compound; symmetry; theory; lowest plasma frequency [eV]
Y₂Rh₂Sn; Cmmm; ML-r2SCAN; 3.18
Zr2Au2As3; C2/m; ML-r2SCAN; 2.11
MgRhAgIn; Cm; ML-r2SCAN; 5.18
Mg4Cu2Al3; C2/m; ML-r2SCAN; 5.05
MgTa2Pd2; P4/mbm; ML-r2SCAN; 2.74
V6Cr5Tb; Immm; ML-r2SCAN; 2.45
Sc₂HfNi₃; Cmmm; ML-r2SCAN; 4.83
Ca3RhP2; Pnma; ML-r2SCAN; 0.28
Y₃In₄As₂Rh₂Pb₄; P6̄; ML-r2SCAN; 1.71
Sc₅Zn₂Sn; Pbam; ML-r2SCAN; 1.50
La3CuAl4; Pmmn; ML-r2SCAN; 1.78
ZrZnAuAl; P6₃mc; ML-r2SCAN; 2.91